Estimates for ideal, clean interfaces

Formula	Method	Remark	Work per unit area to separate the interface into two free surfaces [J/m2]
Zr$_{2}$Si(001)/Ca$_{3}$AsN(100)	ML-estimated r2SCAN+rVV10	this method failed a lab check: work of separation	1.3
MnAs(10$\bar{1}$0)/bcc W(110)	ML-estimated r2SCAN+rVV10	-	2.98
RbDyO$_{2}$(0001)/Pb$_{3}$O$_{4}$(110)	ML-estimated r2SCAN+rVV10	-	0.71
Pm(0001)/CuSbS$_{2}$(001)	ML-estimated r2SCAN+rVV10	this method failed a lab check: work of separation	3.19
Ni$_{3}$Ge(110)/Bi$_{12}$GeO$_{20}$(110)	ML-estimated r2SCAN+rVV10	this method failed a lab check: work of separation	1.69
V$_{3}$B$_{4}$(001)/TaO$_{2}$(101)	ML-estimated r2SCAN+rVV10	-	3.85
P42/mmc PtS(101) on P-3m1 Li2CeP2(0001)	ML-estimated r2SCAN+rVV10	-	1
Na(100)/CaZn$_{2}$As$_{2}$(0001)	ML-estimated r2SCAN+rVV10	this method failed a lab check: work of separation	0.7
AgAlTe$_{2}$(110)/Cu$_{2}$HgSiTe$_{4}$(110)	ML-estimated r2SCAN+rVV10	-	0.67
P6/mmm HfB2(10-11) on Pnma ThSe2(100)	ML-estimated r2SCAN+rVV10	this method failed a lab check: work of separation	1.14
Hf(0001)/MgBr$_{2}$(0001)	ML-estimated r2SCAN+rVV10	this method failed a lab check: work of separation	0.29
Rh(111)/Pt$_{2}$Si(101)	ML-estimated r2SCAN+rVV10	-	3.42
KF(100)/PbSe(100)	ML-estimated r2SCAN+rVV10	-	0.26
P63/mmc ZrNi3(10-11) on P63/mmc Ti2AlC(0001)	ML-estimated r2SCAN+rVV10	-	5.09
Hf(0001)/Lu(0001)	ML-estimated r2SCAN+rVV10	-	3.29
Re(0001)/PdCu$_{3}$(110)	ML-estimated r2SCAN+rVV10	-	3.73